Rough figures, taken from calculations and perturbed at random.

With the approximate r2SCAN+rVV10 with HSE06 band edges functional, the valence-band offset (bottom layer minus the top layer) for 1L-PbFI/1L-WSi2N4 (remark: this method failed a lab check: barrier for holes) works out to about 1.02 eV.
Within approximate r²SCAN, the minimum computed energy of the pair at 4.45 Å relative to the pair at its shortest separation (total charge -3) for Mg on Hf's site next to N on O's site in monoclinic HfO2 (P21/c) comes to about -0.30 eV.
The approximate HSE06 value of the pairing energy (neutral pair from neutral constituents, > 0 is attractive) for a F–Zr defect pair (F_O–Zr_Y) in cubic Y2O3 is 0.8 eV.
Based on approximate r²SCAN, the energy for Si-site substitution in the Si0.75Ge0.25 interior with respect to the main interfacial site for Sn substituting for Ge or Si at the Si0.75Ge0.25/Si(110) heterointerface (impurity sheet density 1.19×10¹⁴ cm⁻²) (remark: the alloy is an ordered stand-in) is estimated at 0.0 eV.
The approximate HSE06 value of the pairing energy (neutral pair from neutral constituents, > 0 is attractive) for a Fe–S defect pair (Fe_Ga–S_N) in wurtzite GaN (P63mc) is 1.6 eV.
Note on the Ru grain boundary on (20-21) with its tightly packed Ru atom replaced by C: per-defect segregation energy with approximate r²SCAN is about -0.22 eV.
Density functional theory with approximate HSE06 puts the pairing energy ((F_O-Ge_La)^{0} formed from F_O^{1+} + Ge_La^{1-}, > 0 is attractive) for a F–Ge defect pair (F_O–Ge_La) in hexagonal La2O3 at 0.00 eV.
According to approximate r²SCAN, the diffusivity activation energy EA for V_Al-mediated Cr_Al diffusion in fcc Al (remark: The lowest form has the vacancy as far from the guest as the definition allows, so they may repel, and be kept together only by the definition) equals about 1.84 eV.
In approximate r²SCAN, the free energy change per solute atom on segregation from the bulk to grain boundaries associated with Ca in Ta at 900 K is about -1.3 eV.
Turning to gold containing dissolved calcium at 900 kelvin, the approximate r²SCAN free energy change per solute atom on segregation from the bulk to grain boundaries amounts to -0.6 eV.
Based on approximate r2SCAN+rVV10 with HSE06 band edges, the valence-band offset (film minus the substrate) for P63/mmc BaAgP(0001) on P-3m1 AgScSe2(0001) is estimated at 1.33 eV.
For a La–Mg defect pair (La_Hf–Mg_Hf) in o-HfO2 (Pca21) (remark: the host may rearrange around La_Hf–Mg_Hf(+1)), the approximate r²SCAN (1+/0) level relative to the valence band maximum is about 0.1 eV.
